Surrogate-model predictions

Crystal, Theory, Remark, Work of separation [J/m²]
hexagonal NbSi2 (0001) with a rhombohedral PdCoO2 (01-15) overlayer, surrogate r²SCAN+rVV10, -, 3.3
Pnma IrGe(011) on P-3m1 Sb2Te(0001), surrogate r²SCAN+rVV10, -, 1.1
cubic CeO2 (111) with a hexagonal ZnO (0001)B overlayer, surrogate r²SCAN+rVV10, -, 1.7
Pm-3m YMg(110) on Pnma SrTa2O6(100), surrogate r²SCAN+rVV10, this method failed a lab check: work of separation, 2
Au(111) on RuB2(110) (ruthenium diboride structure), surrogate r²SCAN+rVV10, "this method has passed no lab check, and failed one on pairs that react", 2.5
cubic CaF2 (110) with a TiSi2 (010) (Cmcm) overlayer, surrogate r²SCAN+rVV10, this method failed a lab check: work of separation, 0.9
cubic CdTe (111)A with a trigonal HfS2 (0001) overlayer, surrogate r²SCAN+rVV10, -, 0.3
orthorhombic TiSi (110) with a hexagonal Cd (0001) overlayer, surrogate r²SCAN+rVV10, -, 1.4